Crystal & Symmetry & System & Method & Result \\
\hline
WRhYO$_6$ & P-31c & 300 K & ML-DFT (r2SCAN) & cutoff frequency for 50% of the phonon heat transport 62.1 cm⁻¹ \\
Ag12TeMoO12 & P1 & - & ML-DFT (r2SCAN) & shear sound velocity 1.31 km s⁻¹ \\